ML-r2SCAN with hybrid band edges predicts that Pr0.6P0.4O1.9/4H-SiC (remark: a learned potential made the glass; this method failed a lab check; 4f levels left out) has an electron barrier of 2.02 eV.
ML-r2SCAN+rVV10 gives a neutral vacant Te site in Bi1 Sb1 Te3 (Pnma) (tellurium-rich environment) a formation energy of 1.50 eV.
ML-r2SCAN predicts that Al2 Ga7 Rh1 Ru21 (R-3m) has an estimated band gap of 0.00 eV.
ML-r2SCAN+rVV10 predicts that monolayer PbI2 on 1T-TaSe2 has a unrelaxed work of separation of 0.21 J/m².
ML-r2SCAN+rVV10 predicts that Ni3 S3 Sr1 (P6_3/m) has a shear modulus of 30.7 GPa.
ML-r2SCAN+rVV10 with HSE06 band edges predicts that orthorhombic GeSe(100) deposited on hexagonal CdS(10-10) has a valence offset (film less substrate) of 1.27 eV.
ML-r2SCAN+rVV10 predicts that amorphous 39.9Ta2O5·60.1GeO2 (remark: a learned potential made the glass) has a formation energy of -2.51 eV/atom.
ML-r2SCAN gives V in the Pt matrix (T = 850 K) a free energy of segregation to grain boundaries of 0.02 eV.